Surrogate-model predictions

| compound | method | remark | result |
|---|---|---|---|
| Pnma FeB(210) on C2/c NdB3O6(10-1) | ML-predicted r²SCAN+rVV10 | this method failed a lab check: work of separation | interface separation energy 0.74 J/m² |
| ThNi2 (0001) [P6/mmm] with a nickel germanide (101) [Pnma] overlayer | ML-predicted r²SCAN+rVV10 | - | interface separation energy 3.82 J/m² |
| indium (001) [I4/mmm] with a tantalum diantimonide (20-1) [C2/m] overlayer | ML-predicted r²SCAN+rVV10 | - | interface separation energy 1.22 J/m² |
| Pmc21 AlGaN2(100) [wurtzite (11-20)] on Fm-3m CaSe(100) | ML-predicted r²SCAN+rVV10 | - | interface separation energy 0.62 J/m² |
| indium phosphide (100) [F-43m] with a MgCu2 (111) [Fd-3m] overlayer | ML-predicted r²SCAN+rVV10 | this method failed a lab check: work of separation | interface separation energy 2.27 J/m² |
| neodymium oxysulfide (0001) [P-3m1] with a gadolinium tantalate (010) [P2/c] overlayer | ML-predicted r²SCAN+rVV10 | - | interface separation energy 1.29 J/m² |
| indium antimonide (110) [F-43m] with a MgPd (100) [Pm-3m] overlayer | ML-predicted r²SCAN+rVV10 | this method failed a lab check: work of separation | interface separation energy 2.09 J/m² |
| rubidium oxide (100) [Fm-3m] with a palladium monogermanide (111) [Pnma] overlayer | ML-predicted r²SCAN+rVV10 | this method failed a lab check: work of separation | interface separation energy 0.61 J/m² |
| ZrRh3 (100) [Pm-3m] with a ZrPtGe (001) [Pnma] overlayer | ML-predicted r²SCAN+rVV10 | - | interface separation energy 4.35 J/m² |
| potassium bismuthide (0001) [P6_3/mmc] with a nickel monoaluminide (110) [Pm-3m] overlayer | ML-predicted r²SCAN+rVV10 | this method failed a lab check: work of separation | interface separation energy 0.69 J/m² |
| boron subphosphide (10-11) [R-3m] with a tellurium (10-10) [P3_121] overlayer | ML-predicted r²SCAN+rVV10 | - | interface separation energy 1.57 J/m² |
| LaNi2 (100) [Fd-3m] with a lead (110) [Fm-3m] overlayer | ML-predicted r²SCAN+rVV10 | - | interface separation energy 2.05 J/m² |
| P63/mmc Zn(0001) on Fm-3m GeTe(100) | ML-predicted r²SCAN+rVV10 | this method failed a lab check: work of separation | interface separation energy 0.67 J/m² |
| nickel antimonide (10-10) [P6_3/mmc] with a TbHg (100) [Pm-3m] overlayer | ML-predicted r²SCAN+rVV10 | - | interface separation energy 2.68 J/m² |
| tetrairon nitride (111) [Pm-3m] with a molybdenum phosphide (0001) [P-6m2] overlayer | ML-predicted r²SCAN+rVV10 | - | interface separation energy 5.29 J/m² |
| copper germanide (100) [Pmmn] with a chromium tetraboride (001) [Pnnm] overlayer | ML-predicted r²SCAN+rVV10 | - | interface separation energy 3.54 J/m² |
| SmSF (001) [P4/nmm] with a Sr2ZnN2 (001) [I4/mmm] overlayer | ML-predicted r²SCAN+rVV10 | - | interface separation energy 1.05 J/m² |
| rubidium oxide (100) [Fm-3m] with an AuSn4 (010) [Ccce] overlayer | ML-predicted r²SCAN+rVV10 | this method failed a lab check: work of separation | interface separation energy 0.51 J/m² |
| osmium (0001) on a Sr-ended strontium hafnate (010) substrate | ML-predicted r²SCAN+rVV10 | this method failed a lab check: a work of adhesion's change between two substrates | work of interfacial separation per unit area 0.93 J/m² |
| BaCu2Se2 (001) [Pnma] with a tungsten disilicide (101) [I4/mmm] overlayer | ML-predicted r²SCAN+rVV10 | this method failed a lab check: work of separation | interface separation energy 2.08 J/m² |
| Fm-3m Rh(111) on P42/mnm CrO2(101) | ML-predicted r²SCAN+rVV10 | - | interface separation energy 2.42 J/m² |
| dihafnium silicide (211) [I4/mcm] with a MgAu (100) [Pm-3m] overlayer | ML-predicted r²SCAN+rVV10 | - | interface separation energy 2.84 J/m² |
| tin niobate (100) [C2/c] with a K2HgO2 (110) [I4/mmm] overlayer | ML-predicted r²SCAN+rVV10 | - | interface separation energy 0.46 J/m² |
| strontium pyroborate (001) [P2_1/c] with a ZrW2 (100) [Fd-3m] overlayer | ML-predicted r²SCAN+rVV10 | this method failed a lab check: work of separation | interface separation energy 1.6 J/m² |